Approximate values: calculated results with some random noise added.

In this work, the unrelaxed work of separation for monolayer indium monoselenide/titanium ditelluride at the approximate r²SCAN+rVV10 level is about 0.28 J/m².
Q: What is the approximate DFT-r2SCAN unrelaxed work of separation for largely disordered Au3Cr on amorphous Al2O3 with 7 O/nm² between them (remark: a learned potential made the glass)? A: about 1.8 J/m².
Result for crystalline Ti3MoN4 on a-HfO2, with 7 interfacial O atoms per nm² (remark: a learned potential made the glass), approximate DFT-r2SCAN level, unrelaxed work of separation: 4.15 J/m².
The approximate DFT-r2SCAN data give the unrelaxed work of separation for crystalline W3HfC4 on amorphous ZrO2 (remark: a learned potential made the glass) as 2.29 J/m².
Here the unrelaxed work of separation for SnZr on a-SiO2 (remark: a learned potential made the glass) is given by approximate DFT-r2SCAN as 0.4 J/m².
Within approximate DFT-r2SCAN, the unrelaxed work of separation for largely disordered Ba3Nb on amorphous HfSiO4 with 2 O/nm² between them (remark: a learned potential made the glass) comes to about 2.27 J/m².
We report the approximate r²SCAN+rVV10 unrelaxed work of separation for monolayer PdSe2 on TaS2 as about 0.34 J/m².
Based on approximate DFT-r2SCAN, the unrelaxed work of separation for crystalline Sc3Hf on a-HfO2, with 2 interfacial O atoms per nm² (remark: a learned potential made the glass) is estimated at 3.6 J/m².
[approximate DFT-r2SCAN] The unrelaxed work of separation for gold on a-HfSiO4 (remark: a learned potential made the glass) is about 0.8 J/m².
Based on approximate r²SCAN+rVV10, the unrelaxed work of separation for monolayer SnSe on Mo(110) (remark: the sheet didn't stay whole) is estimated at about 3.57 J/m².
When CaTa on a-SiO2 (remark: a learned potential made the glass) is treated with approximate DFT-r2SCAN, the unrelaxed work of separation is about 2.53 J/m².
For crystalline TaWN2 on amorphous Al2O3 with 2 O/nm² between them (remark: a learned potential made the glass), the approximate DFT-r2SCAN unrelaxed work of separation is 1.5 J/m².
Approximate DFT-r2SCAN unrelaxed work of separation for Mo3Al on a-HfSiO4 (remark: a learned potential made the glass): about 1.36 J/m².
The short answer is that the approximate DFT-r2SCAN unrelaxed work of separation for crystalline platinum on a-HfSiO4, with 4.5 interfacial O atoms per nm² (remark: a learned potential made the glass) is 1.3 J/m².
